# Neural-network predictions for materials that may not exist (not calculations)

Calculations on amorphous Mg77Zr23 alloy with ML-DFT (r2SCAN) (remark: a learned potential made the glass) yield a density of 2.89 g/cm³.
Calculations on orthorhombic ScNi2B(210) (space group Pnma) with ML-DFT (r2SCAN) yield a work function of 4.10 eV.
With ML-r2SCAN+rVV10, we obtain for amorphous W55As10Se28S7 (remark: a learned potential made the glass) a Young's modulus of 90 GPa.
Calculations on a pair of Ge_Hf and Hf_Ge antisite defects in hexagonal HfGe2 (space group P6/mmm) (charge: 0) with ML-DFT (r2SCAN) yield an energy to exchange two nearby atoms of 3.06 eV.
Calculations on monoclinic Pt6Au2Zn (space group C2/m) with ML-DFT (r2SCAN) yield a plasma frequency of 4.15 eV.
With ML-DFT (r2SCAN), we obtain for tetragonal Li2SrSiO4 (space group I-42m) (temperature: 300) a mean lattice thermal conductivity with one isotope of each element at 300 K by the Boltzmann equation in r2SCAN of 6.4 W/(m K).
With an ML model of a learned potential, we obtain for a-La0.59Si0.38Ti0.03O1.705 a density of 4.97 g/cm³.
With ML-r2SCAN+U, we obtain for MnCr3O6 (space group R-3) a static permittivity of 12.3.